TlNa2RbCl4 (space group P2/m) by ML-r2SCAN+rVV10 -> conduction-band effective mass 0.71 m0
HfN(100)/1L MoSe2 by ML-r2SCAN+rVV10 -> work of separation without relaxation 1.35 J m-2
PtZr3O (space group Cmcm) by ML-r2SCAN -> bare plasma frequency ω_pl 3.31 eV
Au, dilute Bi dopant by ML-r2SCAN -> solution energy E_sol (elemental solute reference) 0.75 eV